Estimates, from a fitted model

Columns: ML-estimated refractive index; ML-estimated formation enthalpy [eV/atom]
Li9BiSb3RuO28 2.01 -1.24
Sr2CuSO6 1.79 -2.34
O7Ru2Te 1.96 -1.08
LiCuF3 1.54 -2.37
TbMg2NbO6 2.03 -3.26
Na6Sr3Ga2I3F15 1.53 -3.03
Cs2SCl6 1.93 -1.24
AlS (P63/mmc) 2.51 -1.24
CaLa2O4 2.04 -3.57
Mn0.008Fe1.05Co0.002Ge0.96H6O6 1.70 -1.30
CaGe2(BO4)2 1.70 -2.53
ZrGa2Br6 2.15 -1.22
Ca2MgAs2(H2O5)2 1.68 -2.07
Mg0.8Zn0.2Sb 4.09 -0.32
Eu2Zn(SeO4)2(TeO3)2 1.87 -1.77
Na2In2HgSe5 2.66 -0.78